Calculated results with some random noise added

## monoclinic HfO2 (P21/c), La substituting for Hf as a nearest neighbour of the Nb_Hf substitutional defect
approximate HSE06 results
energy released by the reaction La_Hf(-1) + Nb_Hf(0) → La_Hf–Nb_Hf(-1): -0.16 eV

## 4H-SiC (P63mc), S_C-H_i pair
approximate HSE06 results
remark: S_C–H_i(+3) is lower with its parts further apart
Fermi-level-dependent binding energy at the valence band's top: -1.07 eV

## C (Fd-3m), nearest-neighbour configuration of Ge occupying one C site and B at a site normally held by C
approximate HSE06 results
reaction energy gain for B_C(-1) + Ge_C(0) + h⁺ → B_C–Ge_C(0): 0.67 eV

## zinc-blende GaAs (F-43m), N substituting for As next to a H_i interstitial
approximate HSE06 results
association energy for N_As(0) + H_i(+1) + e⁻ → N_As–H_i(0): 1.7 eV